half-Heusler DyPtSb, C substituting for Sb (CSb) by ML-hybrid DFT (HSE06) (remark: further charges may be stable; 4f levels left out) → charge-state transition level (0/1-) referenced to the VBM 0.01 eV
Cs3Bi2Br9 [P21/c], missing Br atom (VBr) by ML-hybrid DFT (HSE06) (remark: further charges may be stable) → charge-state transition level (0/1-) referenced to the VBM 2.78 eV
Sr2SiO4 [P21/c], Cl substituting for O (ClO) by ML-hybrid DFT (HSE06) (remark: further charges may be stable) → charge-state transition level (0/1-) referenced to the VBM 5.33 eV
ZnGaON [Pca21], C on O's site by ML-hybrid DFT (HSE06) (remark: further charges may be stable) → charge-state transition level (0/1-) referenced to the VBM 1.67 eV